Output of a DFT surrogate for possibly hypothetical materials (not calculations)

Pu2Te3 (#148), (2-1-16) slab by ML-RPBE → RPBE adsorption energy of H 0.30 eV
MgAl2Te3Se (P1) by ML-HSE06 → estimated band gap 2.91 eV
Ga5Cu3La2 (#72) by ML-r²SCAN, quasi-harmonic to first order → r²SCAN orientation-averaged coefficient of linear thermal expansion at 300 K 14.5 ppm/K
In8As7PS32 (#81) by ML-r2SCAN → K0 20.2 GPa
CoPdRuPtRh5 (R-3m) by ML-r2SCAN → ΔEf 0.03 eV/atom
In0.5625Ga0.4375As/In0.8125Al0.1875P0.6875Sb0.3125 heterojunction, strained to Al0.25Ga0.75P (110) by ML-HSE06 + SOC (remark: this method failed a lab check) → valence band step from In0.8125Al0.1875P0.6875Sb0.3125 to In0.5625Ga0.4375As -0.26 eV
Hf2BeSrN4 (#63), (001) slab by ML-PBEsol → surface formation energy 1.41 J/m^2
BeOs in contact with amorphous HfO2 by ML-r2SCAN (remark: a learned potential made the glass) → work of separation with slabs frozen at the interface geometry 3.26 J/m^2
PtNiF6 (#163), temperature: 300 K by ML-r²SCAN+U → κL (isotopically pure) 8.6 W/m·K
NbS on GaSb(110) by ML-r2SCAN → areal energy density of the interface 0.24 J/m^2
non-crystalline Si0.54P0.23Ti0.23Ox by ML-r²SCAN+rVV10 (remark: a learned potential made the glass) → elastic modulus 62 GPa
IrSn on top of GaSb(001) by ML-r²SCAN with HSE06 band edges (remark: this method failed a lab check) → n-type Schottky barrier 0.38 eV
UAgCsSe3 (#63) by ML-r²SCAN+rVV10 → effective mass (holes) 3.7 m_e
non-crystalline hafnium zirconium yttrium oxynitride (Hf0.85Zr0.09Y0.06O1.532N0.292) by ML-r²SCAN+rVV10 (remark: a learned potential made the glass) → dens. 9.09 g/cm^3
SnK2Sb2 (#72) by ML-r²SCAN+rVV10 → effective mass (holes) 0.98 m_e
Ba-doped Ti at 450 K by ML-r2SCAN → free energy of grain boundary segregation -0.65 eV
Ba2Pb2As2O (R-3m), at 300 K by ML-r2SCAN → κL (isotopically pure) 2.04 W/m·K
SeS2 (selenium disulfide) (#164) by ML-r²SCAN+rVV10 → orientation-averaged linear expansion coefficient α(300 K) 24.3 ppm/K
non-crystalline Al0.46Y0.38Hf0.16Ox by ML-r²SCAN+rVV10 (remark: a learned potential made the glass) → formation energy relative to the pure elements -3.58 eV/atom
YScO3/BaTiO3 heterojunction, strained to PrScO3 (001) by an ML model of a dielectric-dependent hybrid + SOC (remark: this method failed a lab check) → conduction band step from YScO3 to BaTiO3 -3.02 eV
α-tungsten, dilute-limit Mg incorporation by ML-r2SCAN → heat of solution with respect to the pure elemental solute 1.34 eV
non-crystalline Sb0.5Se0.39S0.11 by ML-r2SCAN (remark: a learned potential made the glass) → static relative permittivity 29.9
Sn2SPt3Al4 (#115) by ML-r2SCAN → estimated band gap 0.00 eV
Pt5Ca2Si3 (#36), (100) slab by ML-r2SCAN → surface formation energy 1.18 J/m^2
ZnTeF6 (R-3) by ML-r2SCAN → effective mass (holes) 1.46 m_e
Zn6ZrPt2 (#191) by ML-r2SCAN → shear modulus 50 GPa
Zn2AlSbO6 (R3m), at 300 K by ML-r2SCAN → κL (isotopically pure) 9.2 W/m·K
non-crystalline Se0.57Ge0.3As0.13 by ML-r²SCAN+rVV10 (remark: a learned potential made the glass) → elastic modulus 19.8 GPa
Ni5B3 (#15) by ML-PBEsol + SOC → ρ(300 K) 33.0 μΩ-cm
AgVF4·2H2O (C2/c), (10-1) surface, from the bulk band edges by ML-r²SCAN+U → E_vac − E_VBM 5.51 eV
W6In3Rb3S8O16 (#1), temperature: 300 K by ML-r2SCAN → κL (isotopically pure) 0.67 W/m·K
hexagonal Cd(0001) on hexagonal Mg(0001), coincidence cell 4 by ML-r²SCAN+rVV10 (remark: this method failed a lab check) → work of separation per unit area 1.05 J/m^2